Properties predicted by machine learning for real and hypothetical materials (not first-principles results).

ML-r²SCAN run on Pd3Y/ZrO2 interface (remark: a learned potential made the glass) finished: work per unit area to separate the interface without relaxation = 2.37 J/m²
ML-r²SCAN run on Ni3Bi/Al2O3 interface (remark: a learned potential made the glass) finished: work per unit area to separate the interface without relaxation = 0.21 J/m²